According to ML-DFT (r2SCAN), Gd₂MnZn₉ (Cmc2₁, no. 36) has a VLT (10 nm film) of 20 %.
At the ML-DFT (r2SCAN) level, CaAgAuSi₂ (I-4m2, no. 119) shows a VLT (10 nm film) of 40 %.
According to ML-r²SCAN+rVV10, SnAg3Sb4 (Amm2) has a VLT (10 nm film) of 23 %.
At the ML-DFT (r2SCAN) level, FeCo₂Ga₃ (P4/mmm, no. 123) shows a VLT (10 nm film) of 26 %.
At the ML-DFT (r2SCAN) level, Y2Zn4Ga3Cu (P21/c) shows a VLT (10 nm film) of 25 %.
According to ML-DFT (r2SCAN), Th₂Ag₅Al₅ (Amm2, no. 38) has a VLT (10 nm film) of 18 %.
According to ML-DFT (r2SCAN), HfZr₃AlZn₄Ni₃ (P4/mmm, no. 123) has a VLT (10 nm film) of 21 %.
According to ML-DFT (r2SCAN), Mo₄ZnC₂As (P-6m2, no. 187) has a VLT (10 nm film) of 23 %.
At the ML-DFT (r2SCAN) level, Ba₂Pt₈P (Amm2, no. 38) shows a VLT (10 nm film) of 22 %.
At the ML-r²SCAN+rVV10 level, Rb₁₂Ba₉Bi₁₄As₆ (Immm, no. 71) shows a VLT (10 nm film) of 46 %.
At the ML-DFT (r2SCAN) level, W₂MoCo₃ (P2₁/c, no. 14) shows a VLT (10 nm film) of 13 %.
According to ML-r²SCAN+rVV10, SrPtBi (P63/mmc) has a VLT (10 nm film) of 41 %.